| compound | space group | method | remark | result |
|---|---|---|---|---|
| film of amorphous Sm$_{0.9}$Y$_{0.1}$O$_{1.5}$ on gallium nitride | - | ML-r2SCAN with hybrid band edges | a learned potential made the glass; this method failed a lab check; 4f levels left out | electron barrier 1.20 eV |
| a-SiO$_{2}$/a-HfO$_{2}$ heterostructure with a ternary oxide interlayer of 50 cation% In and 50 cation% Mo | - | ML-r2SCAN meta-GGA | a learned potential made the glass; this method failed a lab check; the HfO2 is largely crystalline | threshold shift -0.205 V |
| (100)-oriented CGaMn$_{3}$ surface | Pm$\bar{3}$m | ML-r2SCAN meta-GGA | - | work function 4.20 eV |
| amorphous alumina with a MgRh metal gate | - | ML-r2SCAN meta-GGA | a learned potential made the glass; this method failed a lab check | effective work function 3.60 eV |
| (0001)-oriented IrPt$_{2}$Sc$_{4}$ surface | R$\bar{3}$m | ML-BEEF-vdW, on RPBE's structures | - | adsorption energy of H by BEEF-vdW -0.37 eV |
| EuNb3O8 | Amm2 | ML-r2SCAN meta-GGA | - | predicted band gap 0.00 eV |
| film of amorphous CaZnO$_{2}$ on 4H-SiC | - | ML-r2SCAN with hybrid band edges | a learned potential made the glass; this method failed a lab check | electron barrier -1.25 eV |
| ordered Sc$_{0.6}$In$_{0.4}$N | I4/mmm | ML-r2SCAN meta-GGA | - | hole mass 0.58 m_e |